Task: estimate the ML-r2SCAN+rVV10 shifted to the HSE06 gap result for C13H14OCr (space group P-1, #2).
Answer: refractive index at 589 nm 1.92

Task: estimate the ML-r2SCAN+rVV10, against HSE06's band edges result for substitutional tin on the tellurium site in ordered Mg0.5Cd0.5Te (space group P-4m2, #115).
Answer: defect's deepest level, from the nearer band edge 1.09 eV